Every entry in this file is a machine-learned estimate of what the listed functional would return, not a calculated or measured result. Some random noise has been added.

ML-predicted r²SCAN+rVV10 puts the work of separation (relaxed separated slabs minus the joined interface, per unit area, with the impurity on its preferred side) for an overlayer of Cd (0001) on ZrO$_{2}$ (111) (baddeleyite type) with 6.1 atoms/nm² of aluminum at the buried interface (remark: this method failed a lab check: a work of adhesion's change between two substrates) at 1.42 J/m2.
Note on the interface between TiAl (101) and β-YF3-structured YF$_{3}$ (010) containing 1.1e15 hydrogen atoms per square centimetre (remark: not checked against measurements): work of separation (relaxed, with the impurity staying on whichever surface gives the lower energy) with ML-predicted r2SCAN is 0.0 J/m2.
Evaluating the work of separation (relaxed, with the impurity staying on whichever surface gives the lower energy) for Cr (110) on Pb-ended tetragonal perovskite-structured PbTiO$_{3}$ (100) with hydrogen impurities at 1.0e15 cm⁻² where the two meet (remark: this method failed a lab check: a work of adhesion's change between two substrates) with ML-predicted r²SCAN+rVV10 gives about 0.9 J/m2.
Using ML-predicted r2SCAN, we find that the work of separation (relaxed separated slabs minus the joined interface, per unit area, with the impurity on its preferred side) for the Cd (0001)/Mo-ended cubic perovskite-structured SrMoO$_{3}$ (001) interface after the addition of 6.4 atoms of fluorine per square nanometre (remark: not checked against measurements) is 0.28 J/m2.
Result for an overlayer of Cu (001) on rutile-structured SnO$_{2}$ (110) with carbon at 1/2 monolayer coverage at the buried interface (remark: not checked against measurements), ML-predicted r2SCAN level, work of separation after relaxation: 0.8 J/m2.
Result for the Cd (0001)/TiO2-ended cubic perovskite-structured BaTiO$_{3}$ (001) interface with oxygen at a dose of 7.4e14 cm^-2 (remark: this method failed a lab check: a work of adhesion's change between two substrates), ML-predicted r²SCAN+rVV10 level, relaxed adhesion energy (work per area to split the interface, minimized over which surface keeps the impurity): 1.0 J/m2.
The ML-predicted r²SCAN+rVV10 number for the work of separation (relaxed separated slabs minus the joined interface, per unit area, with the impurity on its preferred side) of a layer of Ni (111) on a substrate of rutile-structured RuO$_{2}$ (100) with chlorine at 0.45 monolayer coverage sandwiched between them (remark: this method has passed no lab check, and failed one on pairs that react) is about 0.5 J/m2.
Here the relaxed work of separation (cost per unit area of detaching the film, with the impurity on the more favourable face) for Al (001) bonded to C40-structured TaSi$_{2}$ (11$\bar{2}$1) with 0.20 ML of carbon in between (remark: not checked against measurements) is given by ML-predicted r2SCAN as 2.0 J/m2.
With exchange and correlation described by ML-predicted r²SCAN+rVV10, the relaxed film-substrate work of separation for the Re (0001)/monoclinic tungsten trioxide-structured WO$_{3}$ (010) interface with boron at 0.88 monolayer coverage (remark: this method failed a lab check: a work of adhesion's change between two substrates) is 0.8 J/m2.
According to ML-predicted r2SCAN, the separation energy per unit area (after relaxation, impurity kept on the side that minimizes the energy) for rhombohedral MoB2-structured MoB$_{2}$ (01$\bar{1}$2) covered first with 0.64 ML of manganese and then with Ir (111) (remark: not checked against measurements) equals 5.0 J/m2.
For the Ba (110)/N-ended antiperovskite-structured Ti$_{3}$AlN (001) boundary decorated with sulfur at 10.4 atoms per nm² (remark: this method has passed no lab check, and failed one on pairs that react), we find the ML-predicted r²SCAN+rVV10 work of separation to be 1.71 J/m2.
For the work of separation (relaxed separated slabs minus the joined interface, per unit area, with the impurity on its preferred side) of NiAl (110) on Y-ended aluminium diboride-structured YB$_{2}$ (0001) with oxygen at a coverage of 0.50 ML trapped beneath the film (remark: this method has passed no lab check, and failed one on pairs that react), ML-predicted r²SCAN+rVV10 yields 1.4 J/m2.
The table lists the ML-predicted r²SCAN+rVV10 relaxed work of separation (impurity left on the energetically preferred surface) for a layer of Pd (001) on a substrate of rhombohedral oxyfluoride-structured YOF (0001) with sulfur at an areal density of 12.9 nm^-2 sandwiched between them (remark: this method failed a lab check: a work of adhesion's change between two substrates) as 0.6 J/m2.
Note on AgMg (110) on N-ended ε-Fe2N-structured Ta$_{2}$N (11$\bar{2}$1) with 0.43 ML of aluminum trapped beneath the film (remark: not checked against measurements): relaxed work of separation with ML-predicted r2SCAN is 1.6 J/m2.
Result for Ag (111) deposited over silicon at 0.85 monolayer coverage on rhenium diboride-structured ReB$_{2}$ (11$\bar{2}$0) (remark: this method has passed no lab check, and failed one on pairs that react), ML-predicted r²SCAN+rVV10 level, relaxed adhesion energy (work per area to split the interface, minimized over which surface keeps the impurity): about 1.7 J/m2.
